Read every value below as a machine-learned estimate of what the stated method would give, not as a calculation or measurement. Some random noise has been added.

The predicted pair binding energy (neutral defects, positive means attraction) for Fe at an interstitial site adjacent to substitutional Bi on the La site in hexagonal La2O3 (No. 164), using ML-predicted HSE06, is 1.4 eV.
If ML-predicted HSE06 is used for O-site C paired with the vanadium interstitial in sinoite (disilicon dinitride oxide), the resulting binding energy (positive if they attract) (between neutral defects) is 6.1 eV.
When Au(i)-Zn(i) in tetragonal zirconium silicate (#141) is treated with ML-predicted HSE06, the binding energy (positive if they attract) (between neutral defects) is about 1.77 eV.
The ML-predicted HSE06 prediction for the binding energy (positive if they attract) (between neutral defects) of the Ta$_\text{i}$–La$_\text{Zn}$ center in zinc telluride (ZnTe) is about 1.0 eV.
With ML-predicted HSE06, the binding energy (positive if they attract) (between neutral defects) for the Li–Hf complex (Li_Hf–Hfᵢ) in monoclinic hafnium(IV) oxide (P2₁/c, monoclinic) is 9.3 eV.
